## PdH on InP(110)
ML-r2SCAN results
interface energy: -0.2 J/m²

## monoclinic Rb₅CuSn₄H₄Pd (space group C2/c), temperature: 300
ML-r2SCAN results
mean lattice thermal conductivity with one isotope of each element at 300 K by the Boltzmann equation in r2SCAN: 0.5 W/(m K)

## β-Al0.5In0.5GaO3/β-Al1.25Ga0.75O3 on β-Al1.25In0.5Ga0.25O3(−201)
an ML model of a dielectric-dependent hybrid with spin–orbit coupling results
remark: this method failed a lab check
hole barrier from the first layer into the second: 0.6 eV

## amorphous 91.3TiO₂–8.7Nb₂O₅ (mol%)
ML-r2SCAN results
remark: a learned potential made the glass
static dielectric constant: 32

## film of crystalline WZrN₂ on a-ZrO₂
ML-r2SCAN results
remark: a learned potential made the glass; this method failed a lab check
effective work function: 4.2 eV

## amorphous 43.9In₂O₃–40.3SiO₂–15.8HfO₂ (mol%)
ML-r2SCAN+rVV10 results
remark: a learned potential made the glass
density: 5.9 g/cm³

## Li6Ho(BO3)3 (space group P21/c)
ML-HSE06 results
remark: 4f levels left out
estimated band gap: 6.7 eV

## rhombohedral ordered Mg₀.₅Cd₀.₅Se (space group R-3m), (0001) face
ML-r2SCAN+rVV10 results
surface energy: 0.6 J/m2

## orthorhombic Zn₃BeO₄ (space group Pmn2₁), Cl_O
ML-r2SCAN with HSE06 band edges results
remark: further charges may be stable
transition level above valence band (+1/0): 3.5 eV

## CaNi3O4 (space group Cmmm)
ML-HSE06 results
estimated band gap: 4.1 eV

## tetragonal Mg₃ZnP₄S₈N₄ (space group P4/m), 300 K
ML-r2SCAN results
isotopically pure lattice thermal conductivity: 2.8 W/(m K)

## monoclinic RhP₂ (space group P2₁/c), Ge_P
ML-r2SCAN with HSE06 band edges results
remark: further charges may be stable
transition level above valence band (+1/0): 0.1 eV